# Predictions of a model fitted to DFT for known or invented materials (not calculations)

[ML-r²SCAN with HSE06 band edges] MgAu on ZnO(000-1) (remark: this method failed a lab check): Ec − EF at the interface = 0.12 eV
[ML-r²SCAN with HSE06 band edges] VN on Ge(100) (remark: this method failed a lab check): Ec − EF at the interface = 0.74 eV
[ML-r²SCAN with HSE06 band edges] ZrGa2 on AlP(110) (remark: this method failed a lab check): Ec − EF at the interface = 0.57 eV
[ML-r²SCAN with HSE06 band edges] Hf2Ga3 on CdS(000-1) (remark: this method failed a lab check): Ec − EF at the interface = 0.45 eV
[ML-r²SCAN with HSE06 band edges] TiCu on Si(100) (remark: this method failed a lab check): Ec − EF at the interface = 0.30 eV
[ML-r²SCAN with HSE06 band edges] CuAl on InGaP2(001) (remark: this method failed a lab check): Ec − EF at the interface = 0.77 eV
[ML-r²SCAN with HSE06 band edges] IrSi on 6H-SiC(000-1) (remark: this method failed a lab check): Ec − EF at the interface = 1.35 eV
[ML-r²SCAN with HSE06 band edges] YS on c-BN(110) (remark: this method failed a lab check): Ec − EF at the interface = 2.07 eV